At the ML-DFT-r2SCAN level, BaZn3GeN4 (space group C2) shows a static permittivity of 17.3.

At the ML-r²SCAN with HSE06 band edges level, In on Si's site in BaIn2Si2O8 (space group C2/c) (remark: further charges may be stable) shows a transition level above valence band (0/-1) of 1.61 eV.

At the ML-RPBE level, the (110) surface of CuMgIn4S8 (space group Pbcm) shows an adsorption energy of N by RPBE of 1.64 eV.

At the ML-r²SCAN+rVV10 level, amorphous Ga75Hf25 oxide (remark: a learned potential made the glass) shows a formation energy of -2.47 eV/atom.

At the ML-r²SCAN with HSE06 band edges level, Mo_Co in cubic double perovskite La2CoFeO6 (remark: further charges may be stable) shows a transition level above valence band (0/-1) of 3.04 eV.

At the ML-r²SCAN+rVV10 level, orthorhombic cesium magnesium telluride Cs2Mg3Te4 (space group No. 72) shows a predicted band gap of 3.05 eV.

According to ML-DD-RSH-CAM, Zn_O in cubic zinc beryllium oxide Zn3BeO4 (space group No. 215) (remark: further charges may be stable) has a transition level above valence band (+1/0) of 4.00 eV.

At the ML-DFT-r2SCAN level, orthorhombic strontium scandium sulfide SrSc2S4 (space group No. 62) (remark: without LO-TO splitting) shows a top optical phonon of 380 cm-1.

At the ML-DFT-r2SCAN level, monoclinic Fr3SbO4 (space group No. 13) shows a static permittivity of 12.7.

At the ML-r²SCAN+rVV10 level, the (2-1-13) facet of rhombohedral lutetium silver chloride LuAg3Cl6 (space group No. 148) shows an ionization energy of 6.86 eV.

According to ML-DFT-r2SCAN, ZnTe (110) covered by Tl has an interface energy of 0.18 J/m².

At the ML-r²SCAN+rVV10 with HSE06 band edges level, Pd7Se2 (001) (P2_1/c) on C (110) (Fd-3m) (remark: this method failed a lab check) shows an electron barrier of 3.98 eV.

At the ML-r²SCAN+rVV10 level, cubic ReTeS (space group No. 216) (300 K) shows an isotopically pure lattice thermal conductivity of 13.7 W/(m K).

At the ML-DFT-r2SCAN level, the (11-20) facet of hexagonal lanthanum gallium germanide La2Ga3Ge (space group No. 187) shows a surface energy of 1.06 J/m2.

At the ML-DFT-r2SCAN level, La10Ga3Ge3 (space group P-62m) shows a predicted band gap of 0.00 eV.

At the ML model of the study of adsorption in HSE06 (starting from r²SCAN's structures) level, the (110) facet of cubic PtSbP (space group No. 198) shows an adsorption energy of OH by HSE06 of -0.33 eV.

According to ML-DFT-r2SCAN, the (10-10) facet of trigonal Ta4N2H (space group No. 164) has a surface energy of 2.52 J/m2.

According to ML-r²SCAN+rVV10, CdS (110) (F-43m) on a PtP2 (110) (Pa-3) substrate, fit 2 (remark: this method failed a lab check) has a work of separation of 1.18 J/m².

At the ML-r²SCAN+rVV10 with HSE06 band edges level, a Na (110) coating on BaO-terminated BaZrO3 (001) (cubic perovskite type) shows an electron barrier of 0.89 eV.

At the ML-r²SCAN+rVV10 level, Bi(0001) on AlF3(01−12) (rhombohedral trifluoride structure) (remark: this method failed a lab check) shows a work of separation of 0.23 J/m².

According to ML-r²SCAN+rVV10, triclinic Cu2AcSiTe2Se2 (space group No. 2) has a predicted band gap of 1.24 eV.

At the ML-BEEF-vdW, on RPBE's structures level, the (11-1) facet of monoclinic V5Pt8 intermetallic (space group No. 12) shows an adsorption energy of H by BEEF-vdW of -0.49 eV.

According to ML-r²SCAN with HSE06 band edges, AlGaN2 (000-1) covered by Li (remark: this method failed a lab check) has an electron barrier of 1.80 eV.

According to ML-r²SCAN+rVV10, P63/mmc Ti2GaN(10-10) on I4/mcm Cr5B3(112) (remark: this method failed a lab check) has a work of separation of 3.31 J/m².